Predictions of a model fitted to DFT for real and hypothetical materials (not first-principles results).

We ran ML-r2SCAN meta-GGA on NiTi$_{2}$V$_{2}$N$_{3}$ (Cmcm, No. 63) and found that its plasma frequency is 2.7 eV.

We ran ML-r2SCAN meta-GGA on AlZn$_{3}$Ag$_{2}$ (P$\bar{6}$2m, No. 189) and found that its plasma frequency is 6.7 eV.

When YNd2Si2 (I4/mmm) is calculated with ML-r2SCAN meta-GGA, the plasma frequency is 2.5 eV.

When Cu3MnN4 (Pmn21) is calculated with ML-r2SCAN meta-GGA, the plasma frequency is 2.5 eV.

We ran ML-r2SCAN meta-GGA on Ba$_{2}$MgScB$_{8}$Rh$_{12}$ (P$\bar{3}$m1, No. 164) and found that its plasma frequency is 3.2 eV.

When Y18HfCu5Pd15 (P2/m) is calculated with ML-r2SCAN meta-GGA, the plasma frequency is 3.6 eV.

We ran ML-r2SCAN, from the Fermi surface on Hf$_{2}$CuN (P6$_{3}$/mmc, No. 194) and found that its mean intraband plasma frequency is 3.8 eV.

We ran ML-r2SCAN meta-GGA on ZnPd3Mo4 (Immm) and found that its plasma frequency is 4.8 eV.

When CuBi$_{2}$ (C2/m, No. 12) is calculated with ML-r2SCAN+rVV10, the plasma frequency is 6.0 eV.

When Ca$_{4}$La$_{4}$MnIn$_{24}$Ni (Cc, No. 9) is calculated with ML-r2SCAN meta-GGA, the r2SCAN plasma frequency is 2.7 eV.

We ran ML-r2SCAN meta-GGA on Zr$_{6}$Ta$_{6}$Ge$_{2}$Ir$_{3}$ (Cmm2, No. 35) and found that its plasma frequency is 2.7 eV.

When ScPd2Si2 (P4/nmm) is calculated with ML-r2SCAN meta-GGA, the plasma frequency is 4.9 eV.

When Zn$_{2}$Ga$_{8}$Si$_{3}$ (C2/c, No. 15) is calculated with ML-r2SCAN meta-GGA, the plasma frequency is 4.3 eV.

We ran ML-r2SCAN meta-GGA on V$_{5}$MoRh$_{2}$ (Amm2, No. 38) and found that its plasma frequency is 3.7 eV.

When ScZr$_{2}$Rh$_{2}$ (Cmcm, No. 63) is calculated with ML-r2SCAN meta-GGA, the plasma frequency is 3.8 eV.

When PtRhS4 (C2/m) is calculated with ML-r2SCAN+rVV10, the plasma frequency is 3.3 eV.